Estimated by a model fitted to DFT

surrogate r²SCAN+rVV10 run on NbP(001) on top of SrSn(010) finished: W_sep = 1.71 J m-2
surrogate r²SCAN+rVV10 run on PtSi(101) on top of Tc(10-10) finished: W_sep = 3.78 J m-2
surrogate r²SCAN+rVV10 run on Tl(0001)/Mg-terminated KMgF3(001) (cubic perovskite structure) stack (remark: this method failed a lab check: a work of adhesion's change between two substrates) finished: W_sep = 0.33 J m-2
surrogate r²SCAN+rVV10 run on La(001) on BaWO4(001) (scheelite structure) (remark: this method failed a lab check: a work of adhesion's change between two substrates) finished: W_sep = 0.86 J m-2
surrogate r²SCAN+rVV10 run on Pt(001) on Sr2TiO4(001) (K2NiF4 structure) (remark: this method failed a lab check: a work of adhesion's change between two substrates) finished: W_sep = 1.41 J m-2
surrogate r²SCAN+rVV10 run on MnBi(10-10) on top of Sr3SnO(110) finished: W_sep = 0.9 J m-2
surrogate r²SCAN+rVV10 run on BaAg5(11-21) on top of Ba4Sb2O(001) (remark: this method failed a lab check: work of separation) finished: W_sep = 0.9 J m-2
surrogate r²SCAN+rVV10 run on WP2(010) on top of GeF2(101) (remark: this method failed a lab check: work of separation) finished: W_sep = 0.4 J m-2